amorphous Co66Lu34 oxynitride with 7% N was studied in ML-r²SCAN+rVV10 (remark: a learned potential made the glass), where its E equals 105 GPa.